Estimated by a model fitted to DFT

Within estimated r²SCAN+rVV10, V(110) on Sr-ended SrZrO3(101) (orthorhombic perovskite structure) (remark: this method failed a lab check: a work of adhesion's change between two substrates) is found to have a work of separation of 1.7 J m⁻².
Pnma Ir3Si4(100) on I-42d CaGeN2(110) was studied in estimated r²SCAN+rVV10 (remark: this method failed a lab check: work of separation), where its work of separation equals 2.6 J m⁻².
Within estimated r²SCAN+rVV10, tetragonal CuGaSe₂(101) covered by delafossite PtCoO₂(01-12) (remark: this method failed a lab check: work of separation) is found to have a work of separation of 1.2 J m⁻².
Within estimated r²SCAN+rVV10, cubic PtP₂(100) covered by NaCl-type ErAs(100) (remark: this method failed a lab check: work of separation) is found to have a work of separation of 1.7 J m⁻².
tetragonal PtS(101) covered by α-Co₂Si(100) was studied in estimated r²SCAN+rVV10 (remark: this method failed a lab check: work of separation), where its work of separation equals 3.1 J m⁻².
Within estimated r²SCAN+rVV10, hexagonal Hf₅Ge₃(10-11) covered by face-centered cubic Au(110) is found to have a work of separation of 3.6 J m⁻².
P4/mmm FePt(100) on R-3m Th3N4(0001) was studied in estimated r²SCAN+rVV10 (remark: this method failed a lab check: work of separation), where its work of separation equals 2.5 J m⁻².
Within estimated r²SCAN+rVV10, tetragonal PdHg(101) covered by tetragonal Sn(101) is found to have a work of separation of 1.7 J m⁻².
Within estimated r²SCAN+rVV10, cubic Ir(100) covered by rhombohedral Zr₃O(0001) is found to have a work of separation of 6.4 J m⁻².
Within estimated r²SCAN+rVV10, Fm-3m Rh(100) on Fd-3m Si(100) (remark: this method failed a lab check: work of separation) is found to have a work of separation of 5.7 J m⁻².
P63/mmc Ho(0001) on I-42d CuAlS2(101) was studied in estimated r²SCAN+rVV10 (remark: this method failed a lab check: work of separation), where its work of separation equals 2.3 J m⁻².
Mo(110) on a BeO(11−20) (wurtzite type) substrate was studied in estimated r²SCAN+rVV10 (remark: this method failed a lab check: a work of adhesion's change between two substrates), where its work of separation equals 1.3 J m⁻².
Within estimated r²SCAN+rVV10, cubic LuPd(111) covered by body-centered cubic Na(110) is found to have a work of separation of 1.1 J m⁻².
Within estimated r²SCAN+rVV10, I41/amd Mo2N(100) on F-43m CdS(100) (remark: this method failed a lab check: work of separation) is found to have a work of separation of 2 J m⁻².
Within estimated r²SCAN+rVV10, rhombohedral RbTbSe₂(0001) covered by hexagonal LaCu₂(10-11) (remark: this method failed a lab check: work of separation) is found to have a work of separation of 0.4 J m⁻².
Within estimated r²SCAN+rVV10, orthorhombic YF₃(010) covered by cubic ZrMo₂(110) (remark: this method failed a lab check: work of separation) is found to have a work of separation of 1 J m⁻².
Within estimated r²SCAN+rVV10, Ni(111) on a W₅Si₃(101) (W5Si3 type) substrate (remark: this method has passed no lab check, and failed one on pairs that react) is found to have a work of separation of 4.4 J m⁻².
Within estimated r²SCAN+rVV10, α-Ga(100) covered by rhombohedral Ni₃S₂(21-31) is found to have a work of separation of 0.9 J m⁻².
Within estimated r²SCAN+rVV10, B2 SmRh(100) covered by monoclinic Ni₅Ge₃(110) is found to have a work of separation of 3.8 J m⁻².
Pm-3n Mo3Ga(110) on I4/mmm In(110) was studied in estimated r²SCAN+rVV10, where its work of separation equals 3 J m⁻².
Within estimated r²SCAN+rVV10, F-43m GaP(110) on Fm-3m BaF2(110) is found to have a work of separation of 0.4 J m⁻².
trigonal GaPO₄(10-12) covered by cubic Rb₂Se(111) was studied in estimated r²SCAN+rVV10, where its work of separation equals 0.7 J m⁻².
sulvanite-type Cu₃TaTe₄(100) covered by tetragonal Ba₂PbO₄(001) was studied in estimated r²SCAN+rVV10, where its work of separation equals 0.8 J m⁻².
Within estimated r²SCAN+rVV10, Pm-3m ThRh3(100) on P-421m BaTe3(001) (remark: this method failed a lab check: work of separation) is found to have a work of separation of 2.8 J m⁻².
C2/c LuNbO4(010) on R-3m MgCN2(11-20) was studied in estimated r²SCAN+rVV10, where its work of separation equals 0.9 J m⁻².
monoclinic TaON(100) covered by fcc Cu(110) was studied in estimated r²SCAN+rVV10 (remark: this method failed a lab check: work of separation), where its work of separation equals 1.3 J m⁻².
Within estimated r²SCAN+rVV10, monoclinic Cu₆Sn₅(001) covered by cubic ZrB₁₂(110) is found to have a work of separation of 2.5 J m⁻².
Within estimated r²SCAN+rVV10, I-42d SiO2(100) on Aea2 Si2CN4(100) is found to have a work of separation of 1.9 J m⁻².
Within estimated r²SCAN+rVV10, P63mc Ru7B3(0001) on Imm2 Cu2SnTe3(101) is found to have a work of separation of 2.9 J m⁻².
Within estimated r²SCAN+rVV10, cubic Laves phase MgCu₂(111) covered by cubic ScPd₃(111) is found to have a work of separation of 3.4 J m⁻².
Within estimated r²SCAN+rVV10, W(110) on a CaTiO₃(001) (orthorhombic perovskite type) substrate (remark: this method failed a lab check: a work of adhesion's change between two substrates) is found to have a work of separation of 1.9 J m⁻².
Within estimated r²SCAN+rVV10, cubic C(110) covered by monoclinic BaBiO₃(10-1) is found to have a work of separation of 2.3 J m⁻².